Estimates for ideal, clean interfaces

rhombohedral YOF(0001) with a hexagonal Na3As(10-10) overlayer was studied in ML-r2SCAN+rVV10, where its work of interfacial separation equals 0.31 J/m^2.